| Crystal | Theory | Remark | Result |
|---|---|---|---|
| a-ScTaO4/Si interface | ML-r2SCAN with hybrid band edges | a learned potential made the glass; this method failed a lab check | ΔEc (ScTaO4 relative to Si) 0.97 eV |
| a-Ti0.6Ta0.4O2.2/Si interface | ML-r2SCAN with hybrid band edges | a learned potential made the glass; this method failed a lab check | ΔEc (Ti0.6Ta0.4O2.2 relative to Si) 0.28 eV |
| a-Hf0.8B0.2O1.9/GaSb interface | ML-r2SCAN with hybrid band edges | a learned potential made the glass; this method failed a lab check | ΔEc (Hf0.8B0.2O1.9 relative to GaSb) 2.49 eV |
| amorphous Y0.6Si0.4O1.7 on monolayer MoS2 | ML-r2SCAN with hybrid band edges | a learned potential made the glass; this method failed a lab check | ΔEc (Y0.6Si0.4O1.7 relative to MoS2) 3.17 eV |
| a-Si0.7Y0.3O1.35N0.34/Si interface | ML-r2SCAN with hybrid band edges | a learned potential made the glass; this method failed a lab check | ΔEc (Si0.7Y0.3O1.35N0.34 relative to Si) 2.11 eV |
| amorphous P0.6Ta0.4O2.5 on Si | ML-r2SCAN with hybrid band edges | a learned potential made the glass; this method failed a lab check | ΔEc (P0.6Ta0.4O2.5 relative to Si) 1.52 eV |
| a-Al0.6Mg0.4O0.95N0.24/3C-SiC interface | ML-r2SCAN with hybrid band edges | a learned potential made the glass; this method failed a lab check | ΔEc (Al0.6Mg0.4O0.95N0.24 relative to 3C-SiC) 2.31 eV |
| amorphous Ti0.7Zr0.3O2 on 4H-SiC | ML-r2SCAN with hybrid band edges | a learned potential made the glass; this method failed a lab check | ΔEc (Ti0.7Zr0.3O2 relative to 4H-SiC) -0.32 eV |